{"formula": "Al(001) on molybdenum disilicide-structured WSi₂(001)", "xc": "ML-r2SCAN+rVV10", "remark": "this method failed a lab check", "work of separation (WoS) [J/m²]": 2.52}
{"formula": "strontium in ruthenium at 600 K", "xc": "ML-r2SCAN meta-GGA", "free energy of grain boundary segregation [eV]": -1.67}
{"formula": "crystalline Nb₃AlN₄/a-HfO₂ interface", "xc": "ML-r2SCAN meta-GGA", "remark": "a learned potential made the glass", "work of adhesion Wad for rigid separation [J/m²]": 2.37}
{"formula": "In₀.₃₇₅Al₀.₆₂₅P/Cd₀.₈₇₅Mg₀.₁₂₅S₀.₈₇₅Se₀.₁₂₅ heterojunction, pseudomorphic on InAs(001)", "xc": "ML-HSE06 with spin–orbit coupling", "remark": "this method failed a lab check", "Ec(Cd₀.₈₇₅Mg₀.₁₂₅S₀.₈₇₅Se₀.₁₂₅) - Ec(In₀.₃₇₅Al₀.₆₂₅P) [eV]": -0.33}
{"formula": "triclinic CeO₄Rb₄", "sg": "#2", "xc": "ML-r2SCAN meta-GGA", "me* [m0]": 6.6}
{"formula": "amorphous Pd40La34Hf26 oxynitride with 40% N", "xc": "ML-r2SCAN+rVV10", "remark": "a learned potential made the glass", "formation energy per atom (E_form) [eV per atom]": -2.23}
{"formula": "monoclinic BaMg₃O₁₄P₄", "sg": "#14", "xc": "ML-r2SCAN+U and HSE06", "static relative permittivity": 7.0}
{"formula": "Re(0001) on O-terminated delafossite-structured PdCoO₂(0001)", "xc": "ML-r2SCAN+rVV10", "remark": "this method failed a lab check", "work of separation (WoS) [J/m²]": 3.85}
{"formula": "rhombohedral ordered Cs₀.₅K₀.₅VCl₄", "sg": "#148", "xc": "ML-r2SCAN+U+rVV10", "formation energy per atom [eV per atom]": -1.77}
{"formula": "rhombohedral Ca₅Ga₇Rh₁₂", "sg": "#166", "xc": "ML-r2SCAN meta-GGA", "plasma energy ħω_p [eV]": 3.14}
{"formula": "tetragonal CrMg₃Se₄", "sg": "#123", "xc": "ML-optB86b-vdW", "formation energy per atom [eV per atom]": -1.02}
{"formula": "amorphous Mg₀.₆₄Si₀.₃₆O₁.₁₃N₀.₁₅", "xc": "an ML model of a learned potential", "ρ [g/cm3]": 2.80}
{"formula": "CsRbNa2F4", "sg": "Pmm2", "xc": "ML-r2SCAN meta-GGA", "me* [m0]": 0.52}
{"formula": "hexagonal AlBiO₃", "sg": "#194", "case": "oxygen vacancy (V_O) diffusion, ion charge: -2, path: the easiest", "xc": "ML-HSE06 on a learned potential's paths", "diffusion energy barrier [eV]": 0.79}
{"formula": "amorphous SiO₂–HfO₂ dielectric stack incorporating a layer of Mg–Eu–O with cation fractions of 75% Mg and 25% Eu", "xc": "ML-r2SCAN meta-GGA", "remark": "a learned potential made the glass; this method failed a lab check; the HfO2 is largely crystalline", "threshold-voltage change (ΔVTH) [V]": -0.367}
{"formula": "amorphous Si64Ta30Al6 oxide", "xc": "ML-r2SCAN meta-GGA", "remark": "a learned potential made the glass", "estimated gap with tail states [eV]": 3.94}
{"formula": "amorphous Ga₁₀Ge₂₁Te₅₄Se₁₅ (at.%)", "xc": "ML-r2SCAN+D3", "remark": "a learned potential made the glass", "estimated Eg excluding tail states [eV]": 1.04}
{"formula": "cubic In₂NZr₆", "sg": "#225", "case": "V_Zr⁰ defect, Zr-rich", "xc": "ML-r2SCAN meta-GGA", "defect formation energy [eV]": 1.43}
{"formula": "hexagonal MnNi₁₄O₁₆V", "sg": "#186", "xc": "ML-r2SCAN+U", "me* [m0]": 4.8}
{"formula": "orthorhombic CrGaIn₂O₆", "sg": "#33", "xc": "ML-r2SCAN+U", "bulk elastic modulus [GPa]": 187}
{"formula": "film of SnS₂(0001) (P-3m1) on PtGe₂(110) (Pnnm)", "xc": "ML-r2SCAN+rVV10", "remark": "this method failed a lab check", "work of interfacial separation [J/m²]": 0.50}
{"formula": "Ta", "sg": "Im-3m", "case": "dilute Zn solute", "xc": "ML-r2SCAN meta-GGA", "impurity solution energy relative to its pure element [eV]": 0.28}
{"formula": "amorphous Al87Mo13 oxynitride with 19% N", "xc": "ML-r2SCAN with HSE06's shift", "remark": "a learned potential made the glass; this method failed a lab check", "estimated Tauc optical gap [eV]": 3.81}
{"formula": "tetragonal Co₂InY₃", "sg": "#123", "case": "(110) slab", "xc": "ML-r2SCAN meta-GGA", "surface energy σ [J/m²]": 1.29}
{"formula": "monoclinic Ag₂Ba₉O₁₄Se₁₀", "sg": "#6", "case": "at 300 K", "xc": "ML-r2SCAN+rVV10", "lattice thermal conductivity without isotope scattering [W/(m K)]": 0.78}
{"formula": "LaSn", "sg": "Cmcm", "xc": "ML-r2SCAN meta-GGA", "plasma energy ħω_p [eV]": 2.84}
{"formula": "tetragonal Be₂₀PoTe₁₉", "sg": "#82", "case": "(111) slab", "xc": "ML-r2SCAN meta-GGA", "surface energy σ [J/m²]": 0.54}
{"formula": "amorphous Ge₉As₁₃Te₁₇Se₆₁ (at.%)", "xc": "ML-r2SCAN with HSE06's shift", "remark": "a learned potential made the glass; this method failed a lab check", "estimated Tauc optical gap [eV]": 1.27}
{"formula": "tetragonal ordered Mg₀.₂₅Hg₀.₅Cd₀.₂₅Te", "sg": "#121", "case": "Scᵢ defect", "xc": "an ML model of the study of a defect (r2SCAN+rVV10, against HSE06's band edges)", "remark": "further charges may be stable", "ΔHf of the defect at EF = E_VBM + Eg/2 in its most favorable growth limit [eV]": 1.52}
{"formula": "monoclinic zinc(II) sulfate", "sg": "#13", "case": "Znᵢ defect, in the growth that favours it most", "xc": "ML-r2SCAN with HSE06 band edges", "remark": "further charges may be stable", "defect formation energy at mid-gap [eV]": 2.66}
{"formula": "amorphous Ta₇₇Ti₁₆N₇ (at.%)", "xc": "ML-r2SCAN meta-GGA", "remark": "a learned potential made the glass; the modulus is about 15% above a fully relaxed glass's", "Young's modulus (Y) [GPa]": 143}
{"formula": "Rb6Li3GdB2P6", "sg": "P1", "xc": "ML-DD-RSH-CAM with spin-orbit coupling", "estimated energy band gap [eV]": 2.49}